formula; functional; hole barrier from the film into the substrate [eV]
P63mc ZnO(10-10) on Fm-3m LaN(100); ML-r2SCAN+rVV10 with HSE06 band edges; -1.81